Estimated by a model fitted to DFT

{"compound": "film of Pt3Sn(111) on CdF2(111)", "method": "ML-estimated r²SCAN+rVV10", "remark": "this method failed a lab check: a work of adhesion's change between two substrates", "work of interfacial separation per unit area [J m-2]": 0.72}
{"compound": "hexagonal MnAs(10-10)/monoclinic NbSe3(10-1) interface", "method": "ML-estimated r²SCAN+rVV10", "interface separation energy [J m-2]": 0.45}
{"compound": "hexagonal CrSb(10-10)/tetragonal Ti5Se4(110) interface", "method": "ML-estimated r²SCAN+rVV10", "interface separation energy [J m-2]": 0.77}
{"compound": "Fm-3m NdSe(100) on Fm-3m Cu(111)", "method": "ML-estimated r²SCAN+rVV10", "interface separation energy [J m-2]": 1.68}
{"compound": "Pm-3m YZn(111) on P63/mcm Y5Ge3(0001)", "method": "ML-estimated r²SCAN+rVV10", "interface separation energy [J m-2]": 2.52}
{"compound": "cubic HoTl(111)/CsCl-type TmTl(111) interface", "method": "ML-estimated r²SCAN+rVV10", "interface separation energy [J m-2]": 2.41}
{"compound": "cubic BaS(100)/cubic AgBr(100) interface", "method": "ML-estimated r²SCAN+rVV10", "interface separation energy [J m-2]": 0.72}
{"compound": "Pm-3n Nb3Pt(100) on Pnma SrRuO3(010)", "method": "ML-estimated r²SCAN+rVV10", "interface separation energy [J m-2]": 4.36}
{"compound": "α-W(110)/cubic Sc3InN(100) interface", "method": "ML-estimated r²SCAN+rVV10", "interface separation energy [J m-2]": 3.58}
{"compound": "hexagonal Ti(10-10)/hexagonal ZrB2(11-20) interface", "method": "ML-estimated r²SCAN+rVV10", "interface separation energy [J m-2]": 4.8}
{"compound": "hexagonal Zr(10-11)/tetragonal La2Pd2O5(100) interface", "method": "ML-estimated r²SCAN+rVV10", "remark": "this method failed a lab check: work of separation", "interface separation energy [J m-2]": 3.45}
{"compound": "rhombohedral HgIn(11-20)/tetragonal V8N(100) interface", "method": "ML-estimated r²SCAN+rVV10", "interface separation energy [J m-2]": 2.99}